| crystal | symmetry | functional | result |
|---|---|---|---|
| Li₂MgSiTe₄ | #82 | ML-r²SCAN | C33 35 GPa |
| MnNi₅ | #189 | ML-r²SCAN | maximum plasma energy ħω_p 5.67 eV |